Estimates, from a fitted model

# ML-estimated index of refraction; ML-estimated thermal conductivity [W/(m K)]; ML-estimated enthalpy of formation [eV atom⁻¹]; ML-estimated bulk modulus K [GPa]; ML-estimated characteristic Debye temperature [kelvin]
BaCd(CO3)2 (R-3c), 1.71, 2.06, -2.04, 67, 324
Na2CuSO4I2, 1.79, 1.08, -1.42, 24.0, 190
Sr3Ga2Si3S12, 2.18, 1.40, -1.42, 46.7, 311
Cu(NH3)2F2, 1.58, 1.69, -0.79, 25.3, 349
Cs4Zn5Au6Cl32, 1.83, 0.83, -1.04, 13.0, 134
AlH2CaO2Cl3, 1.65, 1.92, -2.21, 32.7, 334
SiNiB2O6, 1.78, 9.8, -2.51, 177, 823
Cs2NiSiO4, 1.71, 1.84, -2.23, 48.5, 269